Rough figures, taken from calculations and perturbed at random

polar orthorhombic HfO2, 1NN complex of the Mg-on-Hf substitution with an extra H atom between lattice sites by approximate HSE06 (remark: the host may rearrange around Mg_Hf–H_i(+1)) -> transition level above valence band (+1/-1) 0.92 eV